These calculated values have been blurred a little, so none is exact.

Result for an interstitial O atom at the Si0.5Ge0.5-on-Ge(001) interface (1.55×10¹⁴/cm²) (remark: the alloy is an ordered stand-in), approximate DFT (r2SCAN) level, dopant energy difference (Si0.5Ge0.5 interior minus Ge interior): -1.79 eV.
[approximate DFT (r2SCAN)] The vacancy formation energy (Evf) for diffusion of Pt-site Zr via Pt vacancies in fcc platinum is 0.4 eV.
Result for the Mg–F complex (Mg_{Zn}–F_{i}) in InGaZnO4 (IGZO) (No. 10, ordered arrangement of the alloy atoms) (remark: Mg_Zn–F_i(+1) can rearrange into a lower defect; Mg_Zn–F_i can rearrange into a lower defect; the host may rearrange around Mg_Zn–F_i(+1)), approximate DFT (r2SCAN) level, (+/0) thermodynamic transition level above the valence band edge: 0.22 eV.
The table lists the approximate r2SCAN+rVV10 with HSE06 band edges valence-band edge of ZrO2 above that of TiO2 for cubic ZrO2(111) deposited on TiO2(100) [P42/mnm] as about -0.28 eV.
This section concerns the La–O complex (La_{Al}–O_{i}) in corundum (aluminium oxide), whose (+/0) thermodynamic transition level below the conduction band edge in approximate hybrid DFT (HSE06) is about 7.04 eV.
Within approximate DFT (r2SCAN), the Gibbs free energy of grain boundary segregation for platinum containing dissolved tungsten at 750 kelvin comes to -0.05 eV.
At the approximate DFT (r2SCAN) level, the barrier to migration in the [1 0 0] direction for P_{i} diffusion in ordered ferroelectric HZO (net charge +5) (remark: r2SCAN's barrier changed by -0.33 eV from the smaller supercell to the larger, so it may not be converged in the cell's size) is about 1.70 eV.
The predicted maximum saddle-point energy of jumps in which the solute moves for diffusion of O-site F via O vacancies in wurtzite zinc(II) oxide (triply positive) (remark: The guest and the vacancy have formal charges of one sign, so they may repel, and be kept together only by the definition; The lowest form's or the saddle's largest moves, in the smaller cell and then in HSE06, add up to over 0.8 Å, so HSE06's value is less sure), using approximate DFT (r2SCAN), is about 1.1 eV.
In approximate DFT (r2SCAN), the barrier to migration along the (0 0 1) plane associated with As migration by the interstitial mechanism in La2O3 (P-3m1, hexagonal, charge -1) (remark: The lowest form's or the saddle's largest moves, in the smaller cell and then in HSE06, add up to over 0.8 Å, so HSE06's value is less sure) is about 0.46 eV.
The value we adopt for the approximate hybrid DFT (HSE06) E_bind (isolated defects minus complex) for EF = Ev + Eg/2 of the Ga–N complex (Ga_{Al}–N_{O}) in θ-aluminium oxide is 0.51 eV.
With the approximate DFT (r2SCAN) functional, the dopant energy difference (Si0.5Ge0.5 interior minus Ge interior) for B_Ge or B_Si at the Si0.5Ge0.5/Ge(001) heterointerface (1.55×10¹⁴/cm²) (remark: the alloy is an ordered stand-in) works out to 0.11 eV.
Next is the Sb–C complex (Sb_{Si}–C_{i}) in diamond cubic silicon (No. 227), where approximate hybrid DFT (HSE06) puts the (0/-) thermodynamic transition level above the valence band edge at about 1.52 eV.
Result for AlAs0.4375P0.5625/Ge on Ge(110), approximate HSE06 with spin–orbit coupling level, valence-band edge of AlAs0.4375P0.5625 above that of Ge: about -1.28 eV.
Estimated Em (3D, upper bound) for diffusion of N-site O via N vacancies in wurtzite aluminum nitride (doubly positive) (remark: The guest and the vacancy have formal charges of one sign, so they may repel, and be kept together only by the definition) (approximate DFT (r2SCAN)): 4.89 eV.
In approximate DFT (r2SCAN), the E(solute at interface) − E(solute in bulk Si0.75Ge0.25) associated with the Si0.75Ge0.25/Si(110) heterostructure with an interfacial Ge or Si atom replaced by B (1.19×10¹⁴/cm²) (remark: the alloy is an ordered stand-in) is 0.0 eV.
Based on approximate HSE06 with spin–orbit coupling, the valence-band edge of Zn0.3125Cd0.25Mg0.4375S above that of Zn0.625Cd0.375S for a Zn0.3125Cd0.25Mg0.4375S/ZnCdS (62.5% Zn) heterostructure, (001) orientation, at the in-plane lattice constant of Zn0.3125Mg0.6875S is estimated at about -0.2 eV.
The short answer is that the approximate r2SCAN+rVV10 with HSE06 band edges ΦBn for Au(001) on Mg2SiO4(100) (olivine structure) is 4.04 eV.
